tetragonal Sc6MgAl2 (space group P42/mnm, #136) / ML-DFT (r2SCAN) / resistivity at 300 K 96 μΩ cm
triclinic Ti6CoBi8Rh3W3 (space group P1, #1) / ML-DFT (r2SCAN) / resistivity at 300 K 113 μΩ cm
Rh8Sn (space group I4/mmm) / ML-DFT (r2SCAN) / resistivity at 300 K 23 μΩ cm
Ti8CrZn5Ga18 (space group P4/mmm) / ML-DFT (r2SCAN) / resistivity at 300 K 24 μΩ cm
hexagonal ZnTi3Te2 (space group P63/mmc, #194) / ML-DFT (PBEsol) / resistivity at 300 K 90 μΩ cm
DyNi4As2 (space group P42/mnm) / ML-DFT (r2SCAN) / resistivity at 300 K 38 μΩ cm
cubic Ni3PdO (space group Pm-3m, #221) / ML-DFT (PBEsol) / resistivity at 300 K 35 μΩ cm
Hf5InSnSb2 (space group Cmcm) / ML-DFT (r2SCAN) / resistivity at 300 K 46 μΩ cm
tetragonal BaCaLa2Rh (space group P4/mmm, #123) / ML-DFT (r2SCAN) / resistivity at 300 K 67 μΩ cm
hexagonal La12In4SiIrRh2 (space group P63/mmc, #194) / ML-DFT (r2SCAN) / resistivity at 300 K 242 μΩ cm
tetragonal UNi2Si2 (space group I4/mmm, #139) / ML-DFT (r2SCAN) / resistivity at 300 K 43 μΩ cm
monoclinic ZnIn3 (space group Pc, #7) / ML-DFT (r2SCAN) / resistivity at 300 K 15 μΩ cm
cubic Nb6OsPt (space group Pm-3, #200) / ML-DFT (r2SCAN) / resistivity at 300 K 48 μΩ cm
hexagonal YbC6 (space group P63/mmc, #194) / ML-DFT (PBEsol) / resistivity at 300 K 14 μΩ cm
orthorhombic CaLaAlSi (space group Amm2, #38) / ML-DFT (r2SCAN) / resistivity at 300 K 79 μΩ cm
tetragonal TaB4 (space group P4/mbm, #127) / ML-DFT (r2SCAN) / resistivity at 300 K 20 μΩ cm
orthorhombic HoMgGe (space group Pnma, #62) / ML-DFT (r2SCAN) / resistivity at 300 K 41 μΩ cm
orthorhombic Sc35Ga29Si2 (space group Pnma, #62) / ML-DFT (PBEsol) / resistivity at 300 K 189 μΩ cm
orthorhombic Al8Zn2Cu2Ru2Au5 (space group Cmmm, #65) / ML-DFT (PBEsol) / resistivity at 300 K 14 μΩ cm
cubic Y5Mg12Ga18Ni5 (space group Fm-3, #202) / ML-DFT (PBEsol) / resistivity at 300 K 41 μΩ cm
trigonal Ir4Si3 (space group P-3m1, #164) / ML-DFT (r2SCAN) / resistivity at 300 K 8 μΩ cm
monoclinic V6B5 (space group C2/m, #12) / ML-DFT (r2SCAN) / resistivity at 300 K 17 μΩ cm
orthorhombic Cu6Hg8BiAsP2 (space group Pmmm, #47) / ML-DFT (r2SCAN) / resistivity at 300 K 40 μΩ cm
Dy3MgAl2Ga2Sb (space group R3m) / ML-DFT (r2SCAN) / resistivity at 300 K 38 μΩ cm